Estimates for ideal, clean interfaces

Formula; Method; Remark; Work of separation [J/m^2]
P63/mmc Co(10-10) on P21/c NdSe2(10-2); ML-predicted r2SCAN+rVV10; this method failed a lab check: work of separation; 2.1
Fm-3m Co2MnGe(110) on Pm-3m KTaO3(110); ML-predicted r2SCAN+rVV10; this method failed a lab check: work of separation; 1.4
V(110) on ZrC(001) (rock salt structure); ML-predicted r2SCAN+rVV10; this method has passed no lab check, and failed one on pairs that react; 3.9
platinum silicide (011) covered by palladium(111); ML-predicted r2SCAN+rVV10; this method has passed no lab check, and failed one on pairs that react; 3.7
tricalcium tungstate (010) with a hafnium(0001) overlayer; ML-predicted r2SCAN+rVV10; this method failed a lab check: work of separation; 3
P-3m1 Ag2F(01-11) on Fm-3m PbSe(110); ML-predicted r2SCAN+rVV10; this method failed a lab check: work of separation; 1
strontium metaantimonate (10-11) with a digallium pentatelluride (100) overlayer; ML-predicted r2SCAN+rVV10; -; 0.4
rubidium oxide (110) with a PrMg(110) overlayer; ML-predicted r2SCAN+rVV10; this method failed a lab check: work of separation; 1.1
dinickel silicide (101) with a TiRe(111) overlayer; ML-predicted r2SCAN+rVV10; -; 5.2
molybdenum disilicide (101) covered by platinum(001); ML-predicted r2SCAN+rVV10; this method has passed no lab check, and failed one on pairs that react; 4.7
Co₂FeAl(110) with a lanthanum monoselenide (100) overlayer; ML-predicted r2SCAN+rVV10; -; 2
Pnnm NiSb2(101) on Fm-3m LaTe(100); ML-predicted r2SCAN+rVV10; -; 1.4